Learned estimates of DFT results for possibly hypothetical materials (not calculations):

Ru-Al compound Ru<sub>8</sub>Al in I4/mmm, No. 139; ML-DFT-r2SCAN; plasma frequency: 4.32 eV
TiB on diamond(110); ML-r²SCAN with HSE06 band edges (remark: this method failed a lab check); n-type Schottky barrier height: 4.32 eV
CuIn5Te8 in P-42m; ML-r²SCAN+rVV10; B<sub>0</sub>: 30.6 GPa
erbium (0001) covered by zinc (0001); ML-r²SCAN+rVV10 (remark: this method failed a lab check); interfacial work of separation: 2.63 J m⁻²
LaSi on Ge(001); ML-r²SCAN with HSE06 band edges (remark: this method failed a lab check); n-type Schottky barrier height: 0.32 eV
V-Ni-Al compound VNiAl in Cmcm, No. 63; ML-DFT-r2SCAN; estimated band gap: 0.00 eV
a-SrO-HfO<sub>2</sub>-La<sub>2</sub>O<sub>3</sub> (43 mol% HfO<sub>2</sub> and 7.5 mol% La<sub>2</sub>O<sub>3</sub>, balance SrO); ML-r²SCAN+rVV10 (remark: a learned potential made the glass); mass density: 6.51 g/cm3
face-centered cubic Pd, isolated Mg solute atom; ML-DFT-r2SCAN; solution energy relative to the elemental solute: -2.21 eV
amorphous Ta55Cu29Ti16; ML-DFT-r2SCAN (remark: a learned potential made the glass); mass density: 12.86 g/cm3
V5Ru4Ir in P4/mmm; ML-DFT-PBEsol; formation enthalpy: -0.27 eV/atom
KGd(CO3)2 in C2/c; ML-r²SCAN and HSE06; total (electronic + ionic) dielectric constant: 7.6
ZnSnAs2 in I-42d, interstitial Sn; ML-DFT-HSE06 (remark: further charges may be stable); (+/0) charge transition level above the VBM: 0.71 eV
Ta-Al-Ag-Os compound Ta<sub>12</sub>Al<sub>3</sub>Ag<sub>9</sub>Os in R-3m, No. 166; ML-DFT-r2SCAN; formation enthalpy: -0.02 eV/atom
LaIr<sub>5</sub>/H-terminated diamond (110) interface; ML-r²SCAN with HSE06 band edges (remark: this method failed a lab check); n-type Schottky barrier height: 4.15 eV
LiLaF<sub>4</sub> (lithium lanthanum fluoride) in I4<sub>1</sub>/a, No. 88; ML-DFT-PBEsol; shear modulus μ: 24.4 GPa
RbN<sub>3</sub>Zn<sub>2</sub>O<sub>4</sub> in P2<sub>1</sub>/c, No. 14; ML-DFT-r2SCAN; hole effective mass: 5.7 m₀